melt-quenched amorphous Ge4S83Si13; ML-r2SCAN+D3 (remark: a learned potential made the glass); predicted gap without tail states: 2.60 eV
melt-quenched amorphous Ge17Se56Te27; ML-HSE (remark: a learned potential made the glass); predicted gap without tail states: 1.86 eV
melt-quenched amorphous As52S48; ML-r2SCAN+D3 (remark: a learned potential made the glass); predicted gap without tail states: 1.87 eV
melt-quenched amorphous As33Pb12S48Se7; ML-r2SCAN+D3 (remark: a learned potential made the glass); predicted gap without tail states: 1.79 eV